Estimated by a model fitted to DFT

We ran ML-r²SCAN+rVV10 on cubic CoSi2(111)/cubic Pt(110) and found that its work of separation is 4.26 J/m².